Estimates, from a fitted model

Columns: ML-estimated lattice parameter c [Å]; ML-estimated linear expansion coefficient [10⁻⁶ K⁻¹]; ML-estimated maximum zone-centre phonon frequency [cm⁻¹]; ML-estimated Debye temperature Θ_D [kelvin]; ML-estimated atomic volume Ω [Å³]
Ca5FeGe3 (#193), 8.92, 16.8, 263, 311, 24.9
F6H8MnN2 (#164), 7.91, 24.3, 2562, 383, 8.47
Ce2CoS5Sr (#140), 11.91, 15.3, 366, 281, 22.4
Ba6ScCr(SbO3)6 (R-3), 14.29, 11.6, 757, 289, 17.68
KLuO2 (#166), 20.82, 13.0, 495, 390, 15.27
Au2.9Si1.1 (#194), 7.99, 16.1, 261, 161, 16.51
AsO4Rh (#136), 6.30, 6.2, 839, 531, 10.15
TbCu5.87Ga6.13 (#139), 6.87, 16.3, 286, 358, 14.72